Calculated results with some random noise added

[approximate HSE06] monoclinic HfO2, Ba occupying one Hf site in the first coordination shell of substitutional Lu on the Hf site (remark: the host may rearrange around Ba_Hf–Lu_Hf(0); the host may rearrange around Ba_Hf(0)): binding energy in the neutral charge state = 0.82 eV
[approximate HSE06] α-Al2O3, La on Al's site next to Ti on Al's site: transition level above valence band (+3/+2) = -0.22 eV
[approximate HSE06] c-In2O3, F interstitial directly beside Mg at a site normally held by In (remark: Mg_In–F_i can rearrange into a lower defect; F_i can rearrange into a lower defect): binding energy for E_F pinned at mid-gap = -0.2 eV
[approximate HSE06] 4H-SiC, C_Si-N_i complex (remark: C_Si–N_i(+2) can rearrange into a lower defect; the host may rearrange around C_Si–N_i(+2); C_Si–N_i(+1) can rearrange into a lower defect; the host may rearrange around C_Si–N_i(+1); C_Si–N_i can rearrange into a lower defect): thermodynamic charge transition level (+2/+1) from the valence band = 0.87 eV